formula	space group	functional	average speed of sound [km s⁻¹]
Ge4Rh3	Immm	ML-r2SCAN	2.95
monoclinic Zr3Au4Pb2	C2/m	ML-r2SCAN	1.89
orthorhombic AsPdAu	Cmcm	ML-r2SCAN	1.60
BaY3Mg4	Pmmm	ML-r2SCAN	2.68
PdAu6In	I4/mmm	ML-r2SCAN	1.36
Lu3Sc3Pd2O2	P-1	ML-r2SCAN	2.48
tetragonal Ba6As3O2	I4/mmm	ML-r2SCAN	1.96
orthorhombic TaNbCo2B2	Amm2	ML-r2SCAN	4.50
Ca2Zn4GaSi3	P-4m2	ML-r2SCAN	3.30
hexagonal Mg3Cu3Ga2Co	P-62m	ML-r2SCAN	3.15
monoclinic Sr2Ni2In	C2/c	ML-r2SCAN	2.26
orthorhombic Zn3CuGa	Cmcm	ML-r2SCAN	2.63